Machine-learning estimates, not calculations

Within ML-r2SCAN+rVV10, Ga(111) (Cmce) with a ScNi$_2$(110) (Fd$\bar{3}$m) overlayer is found to have a work of separation of 3.56 J/m². ScNbO$_4$(110) (P2/c) with a Nb$_5$Ge$_3$(110) (I4/mcm) overlayer was studied in ML-r2SCAN+rVV10 (remark: this method failed a lab check: work of separation), where its work of separation equals 2.04 J/m². DyNiSb(110) (F$\bar{4}$3m) with a Th$_2$N$_2$Te(103) (I4/mmm) overlayer was studied in ML-r2SCAN+rVV10, where its work of separation equals 1.22 J/m². Pm-3m YMg(100) on Pm-3m TbZn(110) was studied in ML-r2SCAN+rVV10, where its work of separation equals 2.18 J/m². Ir(111) on top of 4H-structured SiC(11$\bar{2}$0) was studied in ML-r2SCAN+rVV10 (remark: this method failed its lab check), where its work of separation equals 4.11 J/m². Within ML-r2SCAN+rVV10, Mg$_3$NF$_3$(100) (Pm$\bar{3}$m) with a RuAl(100) (Pm$\bar{3}$m) overlayer (remark: this method failed a lab check: work of separation) is found to have a work of separation of 2.77 J/m². TbTe(100) (Fm$\bar{3}$m) with a CuMnAs(001) (P4/nmm) overlayer was studied in ML-r2SCAN+rVV10, where its work of separation equals 1.75 J/m². Within ML-r2SCAN+rVV10, SrZrO$_3$(110) (Pm$\bar{3}$m) with a Co$_2$MnAl(100) (Fm$\bar{3}$m) overlayer (remark: this method failed a lab check: work of separation) is found to have a work of separation of 1.73 J/m².